Calculated results with some random noise added

We ran approximate HSE06 on a complex of Ba substituting for Hf and substitutional N on the O sublattice in monoclinic HfO2 (remark: Ba_Hf–N_O(+4) may not be converged; the host may rearrange around Ba_Hf–N_O(+3); the host may rearrange around Ba_Hf–N_O(+4)) and found that its ε(+4/+3) referenced to the valence band edge is 0.54 eV.